Estimates for ideal, clean interfaces

Calculations on the MoP (0001) [P6̄m2]/SrGa₄ (101) [I4/mmm] interface with ML-predicted r2SCAN+rVV10 yield a work of separation W_sep of 3.6 J m-2. Calculations on the Y₂BiO₂ (101) [I4/mmm]/TaB (111) [Cmcm] interface with ML-predicted r2SCAN+rVV10 yield a work of separation W_sep of 1.95 J m-2. With ML-predicted r2SCAN+rVV10, we obtain for the ZrN (100) [Fm3̄m]/Pr₂O₂Te (103) [I4/mmm] interface (remark: this method failed a lab check: work of separation) a work of separation W_sep of 1.27 J m-2. With ML-predicted r2SCAN+rVV10, we obtain for the TiB (001) [Pnma]/AlInAs₂ (001) [P4̄m2] [zincblende (100)] interface (remark: this method failed a lab check: work of separation) a work of separation W_sep of 2.65 J m-2. With ML-predicted r2SCAN+rVV10, we obtain for the Dy (0001) [P6₃/mmc]/ZrSi (010) [Cmcm] interface a work of separation W_sep of 2.78 J m-2. With ML-predicted r2SCAN+rVV10, we obtain for the Sc₃InN (111) [Pm3̄m]/CuMnAs (100) [P4/nmm] interface a work of separation W_sep of 2.46 J m-2. With ML-predicted r2SCAN+rVV10, we obtain for Au(001) on LiYF4(101) (scheelite structure) (remark: this method failed a lab check: a work of adhesion's change between two substrates) a work of separation W_sep of 0.41 J m-2. Calculations on the FeB (001) [Pnma]/PdGe (011) [Pnma] interface with ML-predicted r2SCAN+rVV10 yield a work of separation W_sep of 2.22 J m-2. Calculations on a film of Ni (001) on baddeleyite-type ZrO₂ (111) with ML-predicted r2SCAN+rVV10 (remark: this method failed a lab check: a work of adhesion's change between two substrates) yield a work of separation W_sep of 1.57 J m-2. Calculations on P21/m HfSe3(10-1) on Pca21 ZrO2(100) with ML-predicted r2SCAN+rVV10 yield a work of separation W_sep of 0.85 J m-2. Calculations on the HfRu (111) [Pm3̄m]/AlP (111)A [F4̄3m] interface with ML-predicted r2SCAN+rVV10 (remark: this method failed a lab check: work of separation) yield a work of separation W_sep of 3.6 J m-2. Calculations on the HfO₂ (001) [P4₂/nmc]/Na₂HgO₂ (001) [I4/mmm] interface with ML-predicted r2SCAN+rVV10 yield a work of separation W_sep of 0.38 J m-2. Calculations on the Hf₅Te₄ (100) [I4/m]/Sr₃P₄ (010) [Fdd2] interface with ML-predicted r2SCAN+rVV10 (remark: this method failed a lab check: work of separation) yield a work of separation W_sep of 0.68 J m-2. With ML-predicted r2SCAN+rVV10, we obtain for P-6m2 MoP(0001) on Pm-3m HoRh(110) a work of separation W_sep of 3.82 J m-2. With ML-predicted r2SCAN+rVV10, we obtain for the TaC (100) [Fm3̄m]/NaCl (100) [Fm3̄m] interface (remark: this method failed a lab check: work of separation) a work of separation W_sep of 0.42 J m-2. Calculations on the FePd (001) [P4/mmm]/HfTe₂ (0001) [P3̄m1] interface with ML-predicted r2SCAN+rVV10 yield a work of separation W_sep of 1.39 J m-2. Calculations on the Ru (101̄1) [P6₃/mmc]/Ca₃BiN (110) [Pm3̄m] interface with ML-predicted r2SCAN+rVV10 (remark: this method failed a lab check: work of separation) yield a work of separation W_sep of 1.69 J m-2. Calculations on the Mg (101̄1) [P6₃/mmc]/SrNbO₃ (010) [Pnma] interface with ML-predicted r2SCAN+rVV10 yield a work of separation W_sep of 1.17 J m-2. With ML-predicted r2SCAN+rVV10, we obtain for the Rh₂P (111) [Fm3̄m]/KZnF₃ (100) [Pm3̄m] interface (remark: this method failed a lab check: work of separation) a work of separation W_sep of 0.79 J m-2. With ML-predicted r2SCAN+rVV10, we obtain for the Pt₂Ge (101̄1) [P6̄2m]/LaPb₃ (110) [Pm3̄m] interface a work of separation W_sep of 2.54 J m-2. With ML-predicted r2SCAN+rVV10, we obtain for the LaBi (100) [Fm3̄m]/SiO₂ (100) [I4̄2d] interface (remark: this method failed a lab check: work of separation) a work of separation W_sep of 1.74 J m-2. Calculations on I4/mmm Gd2BiO2(001) on I-4 Ni3P(100) with ML-predicted r2SCAN+rVV10 yield a work of separation W_sep of 2.82 J m-2. Calculations on the CoSi₂ (111) [Fm3̄m]/BaZnO₂ (101̄0) [P3₁21] interface with ML-predicted r2SCAN+rVV10 (remark: this method failed a lab check: work of separation) yield a work of separation W_sep of 1.83 J m-2. Calculations on Fm-3m ZrB12(110) on R-3m Ca2PI(10-14) with ML-predicted r2SCAN+rVV10 (remark: this method failed a lab check: work of separation) yield a work of separation W_sep of 1.5 J m-2. With ML-predicted r2SCAN+rVV10, we obtain for the YSe (100) [Fm3̄m]/PbZrO₃ (001) [Pbam] interface (remark: this method failed a lab check: work of separation) a work of separation W_sep of 1.96 J m-2. Calculations on the LuMg (111) [Pm3̄m]/Cu₃Sn (100) [Pmmn] interface with ML-predicted r2SCAN+rVV10 yield a work of separation W_sep of 2.49 J m-2. With ML-predicted r2SCAN+rVV10, we obtain for the IrO₂ (110) [P4₂/mnm]/CuSbS₂ (001) [Pnma] interface (remark: this method failed a lab check: work of separation) a work of separation W_sep of 1.38 J m-2. Calculations on the FeNi (100) [P4/mmm]/TbMg (111) [Pm3̄m] interface with ML-predicted r2SCAN+rVV10 yield a work of separation W_sep of 3.18 J m-2. Calculations on the ScAs (100) [Fm3̄m]/TaBO₄ (110) [I4₁/amd] interface with ML-predicted r2SCAN+rVV10 (remark: this method failed a lab check: work of separation) yield a work of separation W_sep of 0.74 J m-2. Calculations on the Ti₂AlC (0001) [P6₃/mmc]/LaH₂ (111) [Fm3̄m] interface with ML-predicted r2SCAN+rVV10 yield a work of separation W_sep of 2.24 J m-2. Calculations on the Nb₃Sn (110) [Pm3̄n]/ZnSnSb₂ (110) [I4̄2d] interface with ML-predicted r2SCAN+rVV10 (remark: this method failed a lab check: work of separation) yield a work of separation W_sep of 3.06 J m-2. Calculations on a film of Pd (001) on TiSi-terminated Ti₅Si₃ (0001) with ML-predicted r2SCAN+rVV10 (remark: this method has passed no lab check, and failed one on pairs that react) yield a work of separation W_sep of 4.39 J m-2.